Machine-learning estimates, not calculations

Task: estimate the ML-predicted HSE06 result for W migration by the interstitial mechanism in Al2O3 in R-3c (corundum, charge +6).
Answer: migration energy 4.99 eV

Task: estimate the ML-predicted HSE06 result for interstitially diffusing Ge [0] in In2O3 (bixbyite).
Answer: migration barrier 1.13 eV

Q: What does ML-r2SCAN give for Si-site Cl with an adjacent Si vacancy, q = 0 in SiC in F-43m (3C)?
A: The activation energy for migration is 4.64 eV.

Task: estimate the surrogate r2SCAN result for As on O moving with a neighbouring V_O with charge -1 in HfO2 (polar orthorhombic).
Answer: migration energy 3.05 eV

Q: What does ML-estimated r2SCAN give for diffusing Pt interstitials with charge +2 in zinc-blende ZnTe?
A: The migration barrier is 0.81 eV.

Q: What does surrogate HSE06 give for the interstitial La atom with charge +3 in ZrO2 in P42/nmc (tetragonal)?
A: The migration barrier is 2.5 eV.